At the ML-DFT-r2SCAN level, Y₃Au₁₁ intermetallic (space group No. 71) shows a root-mean-square Fermi velocity of 5.81 ×10⁵ m/s.
According to ML-DFT-r2SCAN, the sodium zinc hydride Na₂ZnH₂ (space group No. 139) has an elastic stiffness C13 of 9 GPa.
According to ML-DFT-r2SCAN, Si₃O₄ (space group No. 135) (300 K) has a lattice thermal conductivity of 19.5 W m⁻¹ K⁻¹.
According to ML-DFT-r2SCAN, Hf3In24Bi4Au (space group I-42m) has a maximum ρλ over the transport axes of 33.4 ×10⁻¹⁶ Ω m².